Surrogate-model predictions

Within estimated r²SCAN+rVV10, rhombohedral Ti5Al2C3(0001) on top of C15 HfMo2(111) is found to have a work of separation of 5.3 J/m^2.